Machine-learning estimates, not calculations

When Fd-3m LuRh2(110)/P63/mmc Ta2GaC(0001) is calculated with ML-predicted r2SCAN+rVV10, the work of separation is 5.02 J/m². We ran ML-predicted r2SCAN+rVV10 on Pm-3n V3Si(100)/Fm-3m GeTe(100) (remark: this method failed a lab check: work of separation) and found that its work of separation is 2.72 J/m². When P4/mmm Sr2Nb5O9(001)/Fm-3m TiC(100) is calculated with ML-predicted r2SCAN+rVV10, the work of separation is 2.71 J/m². We ran ML-predicted r2SCAN+rVV10 on R-3 MgPSe3(0001)/R-3m NaRhO2(0001) and found that its work of separation is 0.61 J/m².